Estimated by a model fitted to DFT

Formula	Functional	Remark	Work of separation [J/m²]
α-cristobalite-type SiO<sub>2</sub>(111) covered by La(111)	surrogate r²SCAN+rVV10	this method failed a lab check: a work of adhesion's change between two substrates	1.76
R-3c LaCuO<sub>3</sub>(01-12) with a Fm-3m Pt(110) overlayer	surrogate r²SCAN+rVV10	-	3.01
Cmcm Sr<sub>3</sub>Sn<sub>2</sub>O<sub>7</sub>(100) with a Pnma SrSnO<sub>3</sub>(101) overlayer	surrogate r²SCAN+rVV10	-	2.87
P-4m2 InGaAs<sub>2</sub>(001) [zincblende (100)] with a P4/nmm ZrSiSe(001) overlayer	surrogate r²SCAN+rVV10	this method failed a lab check: work of separation	0.36
Fm-3m PbSe(100) with a Cmce Ga(001) overlayer	surrogate r²SCAN+rVV10	this method failed a lab check: work of separation	0.65
Fddd TiGe2(010) on P-3m1 CaCd2P2(0001)	surrogate r²SCAN+rVV10	this method failed a lab check: work of separation	0.93
P-3m1 Ge2Sb2Te5(0001) on P3121 GeO2(10-10)	surrogate r²SCAN+rVV10	-	0.61
P4/mbm RbAlF<sub>4</sub>(111) with a Pm-3m YbHg(100) overlayer	surrogate r²SCAN+rVV10	this method failed a lab check: work of separation	0.94
Pnnm FeP<sub>2</sub>(001) with a P6<sub>3</sub>/mmc Ti<sub>2</sub>GaC(0001) overlayer	surrogate r²SCAN+rVV10	this method failed a lab check: work of separation	4.37
R-3m Sr<sub>2</sub>NI(10-14) with a Pnnm CuSe<sub>2</sub>(010) overlayer	surrogate r²SCAN+rVV10	this method failed a lab check: work of separation	0.87
Pnnm CuSe<sub>2</sub>(010) with a P6/mmm YbSi<sub>2</sub>(11-20) overlayer	surrogate r²SCAN+rVV10	-	1.14
P6<sub>3</sub>/mmc BN(0001) with an Im-3m Cr(111) overlayer	surrogate r²SCAN+rVV10	this method failed a lab check: work of separation	0.14
P21/c As2S3(010) on Cmc21 Ge2ON2(100)	surrogate r²SCAN+rVV10	-	1
C2/m CoGe(001) with a Cmcm ZrSi<sub>2</sub>(010) overlayer	surrogate r²SCAN+rVV10	-	4.77
P4<sub>2</sub>/mnm RuO<sub>2</sub>(110) with a Pnma IrSi(010) overlayer	surrogate r²SCAN+rVV10	-	3.14
Pm-3m ThRh3(111) on P-62m Pt2Ge(11-21)	surrogate r²SCAN+rVV10	-	3.54
Fm-3m Mg<sub>2</sub>Si(111) with a P6<sub>3</sub>/mmc Nb<sub>2</sub>AlC(0001) overlayer	surrogate r²SCAN+rVV10	this method failed a lab check: work of separation	2.51
I-42d AgAlS<sub>2</sub>(101) with a Pm-3m SrMg(110) overlayer	surrogate r²SCAN+rVV10	this method failed a lab check: work of separation	1.46
P-62m Pd<sub>2</sub>Si(11-21) with a P4<sub>2</sub>/mnm Ti<sub>2</sub>N(210) overlayer	surrogate r²SCAN+rVV10	-	3.59
Fm-3m Co<sub>2</sub>MnSi(110) with a Fm-3m Ir(100) overlayer	surrogate r²SCAN+rVV10	-	5.38
R-3c Ga<sub>2</sub>O<sub>3</sub>(0001) with a R-3m CuCrO<sub>2</sub>(11-20) overlayer	surrogate r²SCAN+rVV10	-	1.58
R-3m Ba3Nb2O8(0001) on Pnnm FeAs2(010)	surrogate r²SCAN+rVV10	-	0.38
P6<sub>3</sub>/mmc NbSe<sub>2</sub>(0001) with a Pmmn Ag<sub>3</sub>Sn(100) overlayer	surrogate r²SCAN+rVV10	-	0.9
P6<sub>3</sub>/mmc CaIn<sub>2</sub>P<sub>2</sub>(10-12) with a P4/nmm LaCuOSe(101) overlayer	surrogate r²SCAN+rVV10	-	1.45
Fd-3m ZnAl<sub>2</sub>S<sub>4</sub>(100) with an I4/mcm Co<sub>2</sub>B(211) overlayer	surrogate r²SCAN+rVV10	this method failed a lab check: work of separation	1.66
P6<sub>3</sub>/mmc MoTe<sub>2</sub>(0001) with an I4/mmm WSi<sub>2</sub>(001) overlayer	surrogate r²SCAN+rVV10	this method failed a lab check: work of separation	0.62
Fm-3m TiN(100) with a Pm-3m VTc(100) overlayer	surrogate r²SCAN+rVV10	-	5.33
P42/mnm CoGa3(001) on Fm-3m NaCl(100)	surrogate r²SCAN+rVV10	this method failed a lab check: work of separation	0.32
P2/c ScNbO4(110) on Cmc21 Cs2S3(010)	surrogate r²SCAN+rVV10	-	0.4
Pm-3m HoHg(110) on Pm-3m TmTl(111)	surrogate r²SCAN+rVV10	-	1.97
P63/mcm Sc5Ge3(10-10) on R-3m NaErS2(10-14)	surrogate r²SCAN+rVV10	this method failed a lab check: work of separation	1.39
P-1 HfZrO<sub>4</sub>(110) [baddeleyite (110)] with a Cmcm Zr<sub>3</sub>AlN(001) overlayer	surrogate r²SCAN+rVV10	this method failed a lab check: work of separation	2.18